Surrogate-model predictions

Ni$_2$B(101) grown on TiIr$_3$(110) was studied in ML-estimated r2SCAN+rVV10, where its W$_{sep}$ equals 5.1 J/m2.
Within ML-estimated r2SCAN+rVV10, Pt(100) grown on MoSe$_2$(0001) (remark: this method failed a lab check: work of separation) is found to have a W$_{sep}$ of 1.5 J/m2.